ML estimates for materials that may not exist.

ML-HSE06 + SOC run on Al₀.₇₅In₀.₂₅As/Ge (substrate: In₀.₀₆₂₅Ga₀.₉₃₇₅As(110)) (remark: this method failed a lab check) finished: hole barrier from the first layer into the second = -0.95 eV
ML-r²SCAN run on β-W, dilute Rh solute finished: heat of solution from its element = -0.01 eV
an ML model of the study of adsorption in HSE06+D4 (starting from r²SCAN's structures) run on In₅Mg₆(131) slab [Cmmm, orthorhombic] finished: adsorption energy of O by HSE06+D4 = -1.61 eV
ML-r²SCAN+rVV10 run on SnPd₃La₄ [Pmm2, orthorhombic] finished: formation energy = -0.84 eV/atom
ML-HSE06 + SOC run on InAs/In₀.₃₁₂₅Al₀.₆₈₇₅As₀.₈₇₅Sb₀.₁₂₅ (substrate: InP(001)) (remark: this method failed a lab check) finished: electron barrier from the first layer into the second = 0.94 eV
ML-r²SCAN+rVV10 run on Co(0001) on TiO2-ended SrTiO3(001) (cubic perovskite structure) (remark: this method failed a lab check) finished: work of separation = 1.51 J/m²
ML-r²SCAN+rVV10 run on non-crystalline Ta₀.₆₁Zr₀.₃₉O₂.₃₀₅ (remark: a learned potential made the glass) finished: formation energy = -3.26 eV/atom
ML-r²SCAN+rVV10 with HSE06 band edges run on BaGeSiS₄ [P2₁/m, monoclinic], Zn_{Si} center, in the growth environment that most promotes this defect (remark: further charges may be stable) finished: formation energy with Fermi level in mid gap = 1.26 eV
ML-HSE06 + SOC run on InAs/GaSb₀.₈₁₂₅As₀.₁₈₇₅ (substrate: InAs₀.₈₇₅P₀.₁₂₅(001)) (remark: this method failed a lab check) finished: hole barrier from the first layer into the second = -0.52 eV
ML-r²SCAN on a learned potential's paths run on Al₃La₅C₄ [P4/mbm, tetragonal], V_{C} migration, path: the easiest finished: migration barrier = 2.35 eV
ML-r²SCAN+rVV10 run on IrCo₄Fe(0001) slab [P6̄m2, hexagonal] finished: work function = 5.12 eV
ML-r²SCAN run on CsRbNa2ScAlO5 [Immm] finished: electron effective mass = 0.50 m_e
ML-r²SCAN run on Ca₄Ba₂Ge₃N₄(112) slab [I4/mmm, tetragonal] finished: surface energy = 0.68 J/m2
ML-r²SCAN+rVV10 with HSE06 band edges run on monolayer MoSSe (Se side down) on IrO2(110) (remark: this method failed a lab check) finished: electron barrier = 1.71 eV
ML-r²SCAN run on Ti₆Ba₂O₁₁N₂ [C2/m, monoclinic] finished: static dielectric constant = 44.0
ML-r²SCAN+rVV10 with HSE06 band edges run on monolayer PdS₂/HfSiS (remark: this method failed a lab check) finished: electron barrier = 0.76 eV